1. AlGaAs (12.5% Al)/ZnS0.3125Se0.5625Te0.125, pseudomorphic on GaAs(001): ML-HSE06 + SOC (remark: this method failed a lab check) conduction-band offset (second layer minus the first layer) 0.0 eV